All values below are estimates from a machine-learned model of what the named method would give, not calculations or measurements. Some random noise has been added.

What does surrogate r2SCAN give for the dopant segregation energy (positive if the dopant prefers the semiconductor interior to every interface site) of substitutional Be at the interface between HfMo2 and Si(001) (remark: an idealized interface)? -1.77 eV.
The defect-pair binding energy that surrogate HSE06 assigns to the nearest-neighbour configuration of a single Al vacancy and a single Cu atom replacing Al in AlAs (F-43m) (remark: all defects neutral) is 0.7 eV.
What does surrogate HSE06 give for the pair dissociation energy (energy needed to split the neutral pair into isolated neutral defects) of the nearest-neighbour pair of Cu on the Si sublattice and substitutional Zn on the Ge site in SiGe, ordered as zinc blende (the real alloy is random)? 0.7 eV.
System: a pair of adjacent defects in β-Ga2O3 comprising interstitial C and the P-on-O substitution; functional: surrogate HSE06; pair stabilization energy (energy saved by combining two neutral defects into a neutral complex): about 1.1 eV.
The surrogate HSE06 binding energy (separated minus paired, all defects neutral) for the Na interstitial directly beside Ta at a site normally held by Si in SiGe, ordered as zinc blende (the real alloy is random) is about 0.4 eV.
Question: For a substitutional Li atom immediately neighbouring substitutional Mn in Ge (remark: all defects neutral), what is the defect-pair binding energy in surrogate HSE06? Answer: 1.19 eV.
As for H at an interstitial site at the plane of contact between Zr5Ge3 and Si(001) (remark: an idealized interface), the interfacial segregation energy with surrogate r2SCAN comes out at -1.34 eV.
For the trapping energy (energy released when the neutral cluster binds one more neutral interstitial) of O at an interstitial site bound to the Bi3V complex in Si (Fd-3m), surrogate HSE06 yields 1.6 eV.
Entry for B occupying one Ge site placed at the TiGe2-on-Ge(111) interface (remark: an idealized interface): surrogate r2SCAN dopant segregation energy = -0.8 eV.
Modelling an extra Nb atom between lattice sites at the In/Si(110) interface (remark: an idealized interface) with surrogate r2SCAN, one finds that the interface segregation energy (lowest-energy interface site minus semiconductor bulk site) is -1.45 eV.
